Calculated results with some random noise added

## 4H-carborundum, B-for-Si substitution complexed with a B-for-C substitution
approximate DFT-HSE06 results
binding energy (isolated defects minus complex) for B_C^× + B_Si′ -> (B_C–B_Si)′: 0.5 eV

## orthorhombic hafnium(IV) oxide (space group Pca21, no. 29), O vacancy complexed with a Sc-for-Hf substitution
approximate DFT-HSE06 results
binding energy (isolated defects minus complex) for Sc_Hf^× + V_O^•• -> (Sc_Hf–V_O)^••: 0.36 eV

## gallium monoarsenide, H interstitial complexed with a C-for-As substitution
approximate DFT-HSE06 results
binding energy (isolated defects minus complex) for C_As′ + H_i^• -> (C_As–H_i)^×: 1.34 eV

## elemental silicon, F interstitial complexed with a substitutional B dopant
approximate DFT-HSE06 results
binding energy (isolated defects minus complex) for Fermi energy at the conduction band edge: -0.34 eV